{"compound": "tetragonal Li4OBr2", "space_group": "I4/mmm, tetragonal", "method": "ML-DFT (r2SCAN)", "electronic permittivity by r2SCAN": 3.12}
{"compound": "rhombohedral platinum(II) sulfide (PtS)", "space_group": "R-3m, rhombohedral", "system": "(0001)-oriented surface", "method": "ML-DFT (r2SCAN)", "work function [eV]": 5.58}
{"compound": "amorphous Al55Ta27La18 oxide", "method": "ML-r²SCAN with HSE06's shift", "remark": "a learned potential made the glass; this method failed a lab check", "estimated Tauc gap [eV]": 5.18}
{"compound": "Pt3Ga/c-BN(001) interface", "method": "ML-r²SCAN with HSE06 band edges", "remark": "this method failed a lab check", "electron barrier [eV]": 3.48}
{"compound": "delafossite CuCrO2(1-102)/cubic Ge(100) junction", "method": "ML-r²SCAN+rVV10 with HSE06 band edges", "valence offset (film less substrate) [eV]": -1.60}
{"compound": "SrZr0.25Hf0.75O3/AgTaO3 on KTaO3(001)", "method": "an ML model of a dielectric-dependent hybrid + spin-orbit coupling", "remark": "this method failed a lab check", "hole barrier from the first layer into the second [eV]": -1.00}
{"compound": "Cu2Mg(PO4)2", "space_group": "P1", "system": "(-112) surface", "method": "ML-r²SCAN+U+rVV10", "surface energy [J/m2]": 0.88}
{"compound": "monoclinic AgCdInS3(010)", "space_group": "Cm, monoclinic", "method": "ML-DFT (r2SCAN)", "surface energy [J/m2]": 0.42}
{"compound": "NH4NaPO3F", "space_group": "P21/c", "method": "ML-r²SCAN and r²SCAN+rVV10", "electronic permittivity": 2.25}
{"compound": "monoclinic SrCa2F6", "space_group": "C2/m, monoclinic", "method": "ML-r²SCAN+rVV10", "mean electron mass [m_e]": 0.61}
{"compound": "orthorhombic Eu2Ir2Al", "space_group": "Immm, orthorhombic", "method": "ML-DFT (r2SCAN)", "plasma frequency [eV]": 2.93}
{"compound": "monoclinic NbAs2(001)/cubic CaO(100) stack", "method": "ML-r²SCAN+rVV10 with HSE06 band edges", "remark": "this method failed a lab check", "electron barrier [eV]": 1.56}
{"compound": "Ho6CrO12", "space_group": "R-3", "system": "(0001) surface", "method": "ML-DFT (r2SCAN)", "remark": "4f levels left out", "ionization energy [eV]": 6.02}
{"compound": "amorphous Si70Al19As11 oxide", "method": "ML-r²SCAN+rVV10", "remark": "a learned potential made the glass", "density [g/cm³]": 2.47}
{"compound": "triclinic Er2ZrH22C14O29", "space_group": "P-1, triclinic", "method": "ML-HSE06 with spin-orbit coupling where it matters, over all directions", "mean electron mass [m_e]": 8.5}
{"compound": "orthorhombic Sc3BiO6", "space_group": "Cmc2_1, orthorhombic", "method": "ML-DFT (r2SCAN)", "hole mass [m_e]": 2.24}
{"compound": "monoclinic Co7RuZn6Te(010)", "space_group": "Pm, monoclinic", "method": "ML-RPBE", "adsorption energy of CO by RPBE [eV]": -1.32}
{"compound": "TiNb3Si2B6", "space_group": "P6/mmm", "method": "ML-DFT (r2SCAN)", "mean linear thermal expansion at 300 K [ppm/K]": 6.3}
{"compound": "Fm-3m Au(111) on P63/mmc VP(10-10)", "method": "ML-r²SCAN+rVV10", "remark": "this method failed a lab check", "work of separation [J/m²]": 2.03}
{"compound": "K3Bi2ScS6", "space_group": "P-1", "method": "ML-r²SCAN+rVV10", "mean electron mass [m_e]": 0.73}
{"compound": "tetragonal AgCd2InSe4", "space_group": "I-42m, tetragonal", "system": "Sn_In", "method": "ML-r²SCAN+rVV10 with HSE06 band edges", "remark": "further charges may be stable", "transition level above valence band (+1/0) [eV]": 1.19}
{"compound": "cubic Cs2CdTe2", "space_group": "Pm-3n, cubic", "method": "ML-r²SCAN+rVV10", "mean electron mass [m_e]": 0.31}
{"compound": "hexagonal Y5Sb3P(10-12)", "space_group": "P6_3/mcm, hexagonal", "method": "ML-DFT (r2SCAN)", "work function [eV]": 3.22}
{"compound": "AsSb3", "space_group": "Cm", "method": "ML-hybrid DFT (HSE06)", "estimated band gap [eV]": 0.00}